These calculated values have been blurred a little, so none is exact.

Note on the (Ta_Hf–N_i) defect complex in baddeleyite-type HfO2 (remark: Ta_Hf–N_i can rearrange into a lower defect): metastable transition level above valence band (+1/0) with approximate HSE06 is 2.6 eV.
At the approximate r2SCAN level, the lowest energy found relative to the nearest pair (charge +3, 4.48 Å apart) for the (F_O–V_O) defect complex in cubic Sc2O3 is 0.04 eV.
Note that the approximate r2SCAN transition level above valence band (+3/+1) for the (Si_Y–O_i) defect complex in cubic Y2O3 (#206) (remark: the host may rearrange around Si_Y–O_i(+3)) is about -0.63 eV.
For WTeSe on PdSe2, the electron barrier from the lower sheet into the upper at the approximate r2SCAN+rVV10 with HSE06 band edges level of theory is -0.26 eV.
For Pt in hcp Co at 800 K, the segregation energy at the deepest site at the approximate r2SCAN level of theory is -0.42 eV.
For diffusion of interstitial calcium in TaLiO3 (#161, rhombohedral, q=+2) (remark: In r2SCAN the search met a form with two or more host atoms on other elements' sites, 3.2 eV under the path's top), the migration barrier (in all three dimensions) expected from approximate HSE06 is about 4.35 eV.
Entry for the PrNbO4 (110) [C2/c]/Ag2O (100) [Pn-3m] heterointerface (remark: 4f levels left out): approximate r2SCAN+rVV10 with HSE06 band edges conduction offset (film less substrate) = 2.4 eV.
